Estimates, from a fitted model

Columns: ML-estimated ionisation potential [electron-volts]; ML-estimated thermal conductivity κ [W/(cm K)]; ML-estimated volume per atom [Å³/atom]; ML-estimated Debye temperature [K]
AgPt₂Se₃: 5.49 0.0120 20 176
Al₂SnSe₂S₃: 6.59 0.0171 24 246
Sr₂Zn₅TiN₆: 4.11 0.0217 13.2 450
CH₅N₂SnCl₃: 6.83 0.0109 15.4 200